* K6Mg9CdSe13 (#2): ML-r2SCAN+rVV10 elastic tensor component C13 20 GPa
* CoIr3ZnB3 (#99): ML-DFT (r2SCAN) elastic tensor component C13 191 GPa
* RuC4O4Cl2 (#15): ML-r2SCAN+rVV10 elastic tensor component C13 7 GPa
* KCON5 (#14): ML-DFT (r2SCAN) elastic tensor component C13 14 GPa
* Al6In2C (#123): ML-DFT (r2SCAN) elastic tensor component C13 55 GPa
* Sr3Zn2Ga (#123): ML-DFT (r2SCAN) elastic tensor component C13 21 GPa
* CdBeSe2 (Cm): ML-r2SCAN+rVV10 elastic tensor component C13 44 GPa
* Sc3Pd2Ga (#123): ML-DFT (r2SCAN) elastic tensor component C13 89 GPa
* NbNi2Te2Se (#11): ML-r2SCAN+rVV10 elastic tensor component C13 19 GPa
* C13H13Br3O3 (#2): ML-r2SCAN+rVV10 elastic tensor component C13 9 GPa
* ZrNb2Ga2 (#127): ML-DFT (r2SCAN) elastic tensor component C13 108 GPa
* RbTcO2F4 (#113): ML-r2SCAN+rVV10 elastic tensor component C13 13 GPa
* PrCr4Al8 (#139): ML-DFT (r2SCAN) elastic tensor component C13 38 GPa
* Si3Sr2Pd (#71): ML-DFT (r2SCAN) elastic tensor component C13 41 GPa
* LaCuSe2 (P21/c): ML-DFT (r2SCAN) elastic tensor component C13 45 GPa
* Hf4Bi3Te (P-6m2): ML-r2SCAN+rVV10 elastic tensor component C13 64 GPa
* Ca2AlFe3Ni10Pt (#44): ML-DFT (r2SCAN) elastic tensor component C13 96 GPa
* K2InBS4 (I-4): ML-DFT (r2SCAN) elastic tensor component C13 23 GPa
* ZrGe2O4 (P42/mbc): ML-DFT (r2SCAN) elastic tensor component C13 52 GPa
* Ta2FeP (#63): ML-DFT (r2SCAN) elastic tensor component C13 158 GPa
* CdAuF5 (#2): ML-DFT (r2SCAN) elastic tensor component C13 29 GPa
* Li2Ca4SiTe3 (Pmmn): ML-r2SCAN+rVV10 elastic tensor component C13 23 GPa
* La4Ge2Al (#122): ML-DFT (r2SCAN) elastic tensor component C13 30 GPa
* Hf8Zr3TiC12 (P3): ML-DFT (r2SCAN) elastic tensor component C13 119 GPa
* Ba8CuAg2 (#12): ML-DFT (r2SCAN) elastic tensor component C13 6 GPa
* LiLaAlGe2 (#148): ML-DFT (r2SCAN) elastic tensor component C13 36 GPa
* Co4Ga8B (#142): ML-DFT (r2SCAN) elastic tensor component C13 83 GPa
* Mg2In3GaCu2Te8 (Fmm2): ML-r2SCAN+rVV10 elastic tensor component C13 29 GPa
* Sr2Si (#129): ML-DFT (r2SCAN) elastic tensor component C13 17 GPa
* ZrBeSi2 (#129): ML-DFT (r2SCAN) elastic tensor component C13 68 GPa
* Al4ZnGaNi2 (#123): ML-DFT (r2SCAN) elastic tensor component C13 90 GPa
* HfNi3Pd12W2 (R3m): ML-DFT (r2SCAN) elastic tensor component C13 136 GPa